Estimates, from a fitted model

Columns: ML-estimated Vickers hardness H_V [HV]; ML-estimated Debye temperature [K]
BrF: 76 144
LiLuO$_{2}$: 646 409
Re0.78Mo0.22: 752 346
MgMnTaNbNi: 753 314
Mn$_{0.2}$V$_{0.8}$C: 2272 793
Ca$_{2}$Ni$_{3}$: 373 318
MgAl4CO9: 960 740
Mn$_{1.82}$Ge$_{1.18}$: 617 382
Mo$_{4}$Rh$_{5}$: 672 415
NaNbSiO$_{5}$: 627 530
CdZn2: 54 271
CsP$_{3}$: 219 157
Ti$_{2}$N$_{2}$O: 1232 628
YRh$_{3}$B$_{0.3}$C$_{0.7}$: 535 364
Pr$_{15}$Nb$_{2}$Fe$_{2}$Si$_{11}$: 549 276
Fe5GeB2 (I4/mcm): 1130 511
FeVNiCrO: 587 433
LuB$_{11.4}$O$_{0.6}$: 3318 841
LaB$_{2}$: 1203 533
Tl$_{2}$Sn(SbS$_{3}$)$_{2}$ (P$\bar{3}$): 48.1 173
Y3Bi5Se12: 147 195
Ti$_{1.75}$Pd$_{2}$Sn$_{1.25}$: 417 267
LaAl0.3Si1.7 (I41/amd): 524 366
Mn2AlSi: 761 557
HfMoCVTa: 981 355
Hf$_{0.615}$Ti$_{0.205}$Ta$_{0.1}$Al$_{1.08}$: 600 370
SrPrTlS$_{3}$: 187 219
Zr2.52Ni2Zn0.48: 633 257
LuZrGa: 491 279
Cs$_{3}$Nb$_{5}$O$_{14}$: 597 343
Ti$_{0.02}$V$_{0.98}$C: 3154 931
ZrNbLu: 213 208